| Formula | Space group | Method | Remark | Result |
|---|---|---|---|---|
| Mg2Ge (110) (Fm-3m)/ZnGa2O4 (100) (Fd-3m) junction, fit 2 | - | ML-r²SCAN+rVV10 with HSE06 band edges | - | valence band lineup (Mg2Ge measured from ZnGa2O4) 3.94 eV |
| Ag (001)/Ti-ended Ti2SC (0001) | - | ML-r²SCAN+rVV10 | this method failed a lab check | separation work 3.20 J m⁻² |
| In0.5625Al0.1875Ga0.25P/Al0.6875Ga0.3125As0.875P0.125 on GaAs(001) | - | ML-HSE06 + SOC | this method failed a lab check | valence band lineup (In0.5625Al0.1875Ga0.25P measured from Al0.6875Ga0.3125As0.875P0.125) -0.14 eV |
| LaAl11O17 | P63/mmc | ML-r²SCAN, quasi-harmonic to first order | - | direction-averaged linear expansion coefficient αL(300 K) computed with the r2SCAN functional 6.1 ×10⁻⁶ K⁻¹ |
| YNbO4 | I41/a | ML-r²SCANh | - | static relative permittivity 18.5 |
| W3Ge2 | C2/m | ML-r2SCAN | - | heat of formation 0.15 eV atom⁻¹ |
| ScCu2Zn10 | Fmmm | ML-r2SCAN | - | G 53 GPa |
| Cr3Ge on SiGe(110) | - | ML-r2SCAN | - | interfacial energy 1.56 J m⁻² |
| KCr6Se8 | P-1 | ML-r2SCAN | - | room-temperature resistivity 218 micro-ohm cm |
| SrCl2 (111) (Fm-3m)/Ca2PI (10-14) (R-3m) junction | - | ML-r²SCAN+rVV10 with HSE06 band edges | - | valence band lineup (SrCl2 measured from Ca2PI) -3.56 eV |
| MgHg2O3 | P-1 | ML-r2SCAN | - | G 20.5 GPa |
| Ca6CdHf(BO3)6 | R-3 | ML-HSE06 | - | ion-clamped dielectric constant 3.01 |
| RbBr (110) (Fm-3m) with an InBO3 (10-11) (R-3c) overlayer | - | ML-r²SCAN+rVV10 | this method failed a lab check | ideal work of separation (W_sep) 0.60 J m⁻² |
| crystalline Ti3Nb on amorphous Al2O3 with 2 O/nm² between them | - | ML-r2SCAN | a learned potential made the glass | unrelaxed W_sep 3.56 J m⁻² |
| a-SiO2/a-HfO2 (oxide layer: 75% La + 25% B) | - | ML-r2SCAN | a learned potential made the glass; this method failed a lab check; the HfO2 is largely crystalline | threshold-voltage change (ΔVTH) -0.548 V |
| MgI2 (0001) (P-3m1)/Cu2CdSiTe4 (110) (I-42m) junction, fit 2 | - | ML-r²SCAN+rVV10 with HSE06 band edges | - | valence band lineup (MgI2 measured from Cu2CdSiTe4) -1.74 eV |